{"compound": "CoAl2Si", "space_group": "P21/c, No. 14", "system": "(010) slab", "method": "ML-r2SCAN+rVV10", "work function [eV]": 4.60}
{"compound": "AsGaO3 (001) [Pcca] covered by Sr3As4 (010) [Fdd2]", "method": "ML-r2SCAN+rVV10 with HSE06 band edges", "valence band offset ΔEv (positive if lower in AsGaO3) [eV]": 2.20}
{"compound": "amorphous boron-carbon (24 at.% B and 76 at.% C, ρ = 2.777 g/cm³)", "method": "ML-r2SCAN+rVV10", "remark": "a learned potential made the glass", "elastic modulus (E) [GPa]": 492}
{"compound": "Ti2AlC (0001) [P63/mmc] on top of MgSb2O6 (101) [P42/mnm]", "method": "ML-r2SCAN+rVV10 with HSE06 band edges", "remark": "this method failed a lab check", "Schottky barrier Φn [eV]": -0.14}
{"compound": "BaCu2O2 (100) [I41/amd]/Mg2NF (101) [I41/amd]", "method": "ML-r2SCAN+rVV10", "remark": "this method failed a lab check", "separation work [J m-2]": 1.43}
{"compound": "Sc (0001)/HfC (001) (rock salt type)", "method": "ML-r2SCAN+rVV10", "remark": "this method failed a lab check", "ideal work of separation (W_sep) [J m-2]": 2.90}
{"compound": "Ti4CuGe11", "space_group": "I4/mmm, No. 139", "system": "(111) slab", "method": "ML-DFT (r2SCAN)", "γ_surf [J m-2]": 1.12}
{"compound": "Ti", "space_group": "P63/mmc, No. 194", "system": "dilute solid solution of aluminum", "method": "ML-DFT (r2SCAN)", "heat of solution ΔH_sol from the pure element [eV]": -1.01}
{"compound": "Ir2S3", "space_group": "Pbcn, No. 60", "system": "substitutional vanadium on the iridium site", "method": "ML-r2SCAN with HSE06 band edges", "remark": "further charges may be stable", "(+/0) level relative to the valence band maximum [eV]": 0.26}
{"compound": "junction between Ba0.5Pb0.5Hf0.25Ti0.75O3 and BaTiO3 on a (001) PbSnO3 substrate", "method": "an ML model of a dielectric-dependent hybrid + spin-orbit coupling", "remark": "this method failed a lab check", "valence band offset ΔEv (positive if lower in BaTiO3) [eV]": 0.26}
{"compound": "spinel ZnAl2S4", "system": "(111) slab, from the bulk band edges", "method": "ML-hybrid DFT (HSE06)", "IP [eV]": 6.84}
{"compound": "TaNi2 (001) [I4/mmm]/Rb2O (100) [Fm-3m]", "method": "ML-r2SCAN+rVV10", "remark": "this method failed a lab check", "separation work [J m-2]": 0.57}